Machine-learning estimates, not calculations

a tetragonal MoSi$_{2}$(001)/hexagonal Ti$_{2}$InN(0001) junction was studied in ML-r2SCAN+rVV10, where its ideal work of separation equals 4.7 J/m². I4/mcm Pt3Ge(101) on F-43m InSb(111)A was studied in ML-r2SCAN+rVV10 (remark: this method failed a lab check: work of separation), where its ideal work of separation equals 1.74 J/m². Within ML-r2SCAN+rVV10, a monoclinic ZnAs$_{2}$(100)/cubic AlP(100) junction is found to have an ideal work of separation of 0.97 J/m². an orthorhombic AlTaO$_{4}$(010)/cubic KCl(110) junction was studied in ML-r2SCAN+rVV10, where its ideal work of separation equals 0.52 J/m². a hexagonal GaN(0001)B/4H SiC(0001)B junction was studied in ML-r2SCAN+rVV10, where its ideal work of separation equals 3.98 J/m². Within ML-r2SCAN+rVV10, CuZn(110)/X2 oxyorthosilicate-structured Y$_{2}$SiO$_{5}$($\bar{1}$11) (remark: this method failed a lab check: a work of adhesion's change between two substrates) is found to have an ideal work of separation of 0.98 J/m². I4/mcm Zr2Ni(110) on P21/c La2Si2O7(001) was studied in ML-r2SCAN+rVV10 (remark: this method failed a lab check: work of separation), where its ideal work of separation equals 1.88 J/m². Within ML-r2SCAN+rVV10, a cubic AlP(110)/tetragonal Na$_{2}$HgO$_{2}$(110) junction is found to have an ideal work of separation of 0.74 J/m². Within ML-r2SCAN+rVV10, a hexagonal NbSe$_{2}$(0001)/hexagonal YCu$_{5}$(0001) junction is found to have an ideal work of separation of 2.04 J/m². Within ML-r2SCAN+rVV10, a cubic SrN$_{2}$O$_{6}$(100)/trigonal Pr$_{2}$O$_{2}$S(01$\bar{1}$1) junction is found to have an ideal work of separation of 0.54 J/m². a cubic PtAl(111)/NaTl-type LiGa(111) junction was studied in ML-r2SCAN+rVV10, where its ideal work of separation equals 2.37 J/m². Fm-3m Pd(100) on Cmc21 Bi2GeO5(110) was studied in ML-r2SCAN+rVV10 (remark: this method failed a lab check: work of separation), where its ideal work of separation equals 1.3 J/m².